Machine-learning estimates, not calculations

Fm-3m Co(100) on I4/mcm Zr2Ni(101)
functional: surrogate r²SCAN+rVV10
work of separation: 4.3 J/m²

P-3m1 Ta₂C (10-10) deposited on Pm-3m ScPt (110)
functional: surrogate r²SCAN+rVV10
work of separation: 3.7 J/m²

Pm-3m CoAl (110) deposited on F-43m AlP (110)
functional: surrogate r²SCAN+rVV10
remark: this method failed a lab check: work of separation
work of separation: 2.2 J/m²

P6₃/mmc Nd (0001) deposited on R-3c Ga₂O₃ (01-12)
functional: surrogate r²SCAN+rVV10
remark: this method failed a lab check: work of separation
work of separation: 2.4 J/m²

Pbcn W₂C (101) deposited on Pm-3m YAg (100)
functional: surrogate r²SCAN+rVV10
work of separation: 4.2 J/m²

Pm-3m HoMg (100) deposited on Pm-3m LaZn (100)
functional: surrogate r²SCAN+rVV10
work of separation: 2.5 J/m²

R-3m MoB₂ (01-12) deposited on P6₃mc Ru₇B₃ (10-10)
functional: surrogate r²SCAN+rVV10
work of separation: 4.7 J/m²